Q: What does ML-r2SCAN+rVV10 give for the Ag(001)/scheelite-structured CaWO4(001) interface (remark: this method failed a lab check)?
A: The ideal work of separation is 0.47 J m⁻².

Q: What does ML-r2SCAN+rVV10 give for the Cu(001)/orthorhombic perovskite-structured SrHfO3(001) interface (remark: this method failed a lab check)?
A: The ideal work of separation is 1.27 J m⁻².

Q: What does ML-r2SCAN+rVV10 give for the RuAl(110)/rock salt-structured KCl(001) interface (remark: this method failed a lab check)?
A: The ideal work of separation is 0.41 J m⁻².

Task: estimate the ML-r2SCAN+rVV10 result for Os(0001) on YF3(010) (β-YF3 structure) (remark: this method failed a lab check).
Answer: ideal work of separation 0.49 J m⁻²